Estimated by a model fitted to DFT

Task: estimate the surrogate HSE result for interstitial F next to interstitial K in cubic BAs (F-43m).
Answer: E_b (> 0 is attractive) for neutral pair from neutral constituents 2.74 eV

Q: What does estimated HSE give for the Mn–O complex (Mnᵢ–Oᵢ) in monoclinic HfO₂ (#14)?
A: The E_b (> 0 is attractive) for (Mnᵢ–Oᵢ)•••• from Mnᵢ•••• + Oᵢ× is 0.34 eV.

Q: What does ML-predicted r²SCAN give for the Ag–vacancy pair moving on the Ga sublattice in GaSb (-1 charge state)?
A: The migration barrier is 1.67 eV.

Task: estimate the surrogate HSE result for the Al–C complex (Al_Zn–Cᵢ) in ZnSe (remark: shallow levels aren't counted).
Answer: trap level E_t − E_v (0/-1) 2.38 eV